Machine-learning estimates for materials that may not exist

| Compound | Functional | Remark | Contact angle θ [°] |
|---|---|---|---|
| Ta(110) on O-ended PtCoO2(0001) (delafossite structure) | ML-r2SCAN+rVV10 | this method failed a lab check | 29 |
| Ga(010) on CdF2(110) (fluorite structure) | ML-r2SCAN+rVV10 | this method failed a lab check | 101 |
| Pb(001) on B-ended Mo2B(001) (CuAl2 structure) | ML-r2SCAN+rVV10 | this method failed a lab check | 0 |
| gold(001) on top of calcium carbonate (10−14) (calcite structure) | ML-r2SCAN+rVV10 | this method failed a lab check | 127 |
| potassium(110) on top of zirconium silicate (100) (zircon structure) | ML-r2SCAN+rVV10 | this method failed a lab check | 0 |
| tungsten(110) on top of Pb-terminated lead titanate (100) (tetragonal perovskite structure) | ML-r2SCAN+rVV10 | this method failed a lab check | 132 |
| Rh(001) on ZrO2(101) (tetragonal zirconia structure) | ML-r2SCAN+rVV10 | this method failed a lab check | 117 |
| Zr(0001) on BaSO4(001) (baryte structure) | ML-r2SCAN+rVV10 | this method failed a lab check | 120 |
| Ga(010) on TiC(110) (rock salt structure) | ML-r2SCAN+rVV10 | this method failed a lab check | 0 |
| rhodium(001) on top of Al2SiO5(101) (andalusite structure) | ML-r2SCAN+rVV10 | this method failed a lab check | 131 |
| chromium(110) on top of B-terminated dimolybdenum boride (001) (CuAl2 structure) | ML-r2SCAN+rVV10 | this method failed a lab check | 60 |
| Pt(111) on CoSi(001) (FeSi structure) | ML-r2SCAN+rVV10 | this method failed a lab check | 12 |
| Au(001) on YPO4(100) (zircon structure) | ML-r2SCAN+rVV10 | this method failed a lab check | 122 |
| Cu(111) on TiAl-ended Ti3AlC(111) (antiperovskite structure) | ML-r2SCAN+rVV10 | this method failed a lab check | 2 |
| K(110) on CaTiO3(001) (orthorhombic perovskite structure) | ML-r2SCAN+rVV10 | this method failed a lab check | 0 |
| platinum(001) on top of B-terminated scandium diboride (11−21) (aluminium diboride structure) | ML-r2SCAN+rVV10 | this method failed a lab check | 6 |
| ruthenium(0001) on top of lead tungstate (101) (scheelite structure) | ML-r2SCAN+rVV10 | this method failed a lab check | 136 |
| platinum(111) on top of hafnium carbide (110) (rock salt structure) | ML-r2SCAN+rVV10 | this method failed a lab check | 1 |
| ruthenium(0001) on top of Si-terminated pentamolybdenum trisilicide (110) (W5Si3 structure) | ML-r2SCAN+rVV10 | this method failed a lab check | 71 |
| CuAu(101) on top of yttrium tantalate (010) (M′-fergusonite structure) | ML-r2SCAN+rVV10 | this method failed a lab check | 125 |
| Pd(001) on Ta-ended TaN(10−11) (tungsten carbide structure) | ML-r2SCAN+rVV10 | this method failed a lab check | 0 |
| niobium(110) on top of yttrium tantalate (−111) (M′-fergusonite structure) | ML-r2SCAN+rVV10 | this method failed a lab check | 106 |
| barium(110) on top of vanadium nitride (110) (rock salt structure) | ML-r2SCAN+rVV10 | this method failed a lab check | 0 |
| lead(001) on top of calcium tungstate (001) (scheelite structure) | ML-r2SCAN+rVV10 | this method failed a lab check | 111 |
| copper(001) on top of ruthenium dioxide (101) (rutile structure) | ML-r2SCAN+rVV10 | this method failed a lab check | 87 |
| cobalt(0001) on top of strontium fluoride (111) (fluorite structure) | ML-r2SCAN+rVV10 | this method failed a lab check | 144 |
| cobalt aluminide (110) on top of vanadium carbide (110) (rock salt structure) | ML-r2SCAN+rVV10 | this method failed a lab check | 53 |
| CuZn(110) on top of potassium chloride (001) (rock salt structure) | ML-r2SCAN+rVV10 | this method failed a lab check | 145 |
| cerium(111) on top of molybdenum monoboride (112) (α-MoB structure) | ML-r2SCAN+rVV10 | this method failed a lab check | 0 |
| cadmium(0001) on top of yttrium orthoaluminate (001) (orthorhombic perovskite structure) | ML-r2SCAN+rVV10 | this method failed a lab check | 63 |
| silver(111) on top of beryllium oxide (10−10) (wurtzite structure) | ML-r2SCAN+rVV10 | this method failed a lab check | 123 |
| palladium(001) on top of molybdenum disilicide (101) (molybdenum disilicide structure) | ML-r2SCAN+rVV10 | this method failed a lab check | 1 |